Estimates, from a fitted model

Columns: ML-estimated Debye temperature [K]; ML-estimated tensile modulus [GPa]; ML-estimated highest optical phonon frequency [cm⁻¹]; ML-estimated atomic volume Ω [Å³]; ML-estimated thermal conductivity [W/m·K]
Cs2Mn0.25Hg0.75Bi2S5 147 31.3 330 30.4 0.415
Ag0.05Cu0.95BiSeO 241 78 407 17.54 0.85
strontium tantalum zinc oxide Sr3Ta2ZnO9 364 165 843 12.89 2.32
Ni5P0.92Pd2.08 346 178 380 11.90 26.8
InTe0.0096Se0.9534 172 37.8 225 28.7 6.2
GaPd2Sn intermetallic 211 88 197 16.36 20.0
B1.1Mo5P1.9 497 347 578 13.09 18.3
MgTi2 intermetallic 423 104 290 18.93 19.7
monoclinic Si2NbIr2 (space group Cc, No. 9) 291 238 523 14.39 13.4
LaCoB2 426 178 759 13.74 9.4
MgGeRu 340 151 341 16.01 10.9
SmCo0.01Fe0.99Ge3 (space group I4mm) 312 125 290 18.00 9.6
NbPtS5 249 59 463 20.0 6.6
monoclinic RbTbMo2O8 (space group C2/c, No. 15) 289 65 935 15.26 2.58
TlNi2O2 225 72 562 14.01 13.2
tetragonal neodymium thallium selenide Nd2TlSe2 (space group I4/mmm, No. 139) 189 69 179 27.8 8.8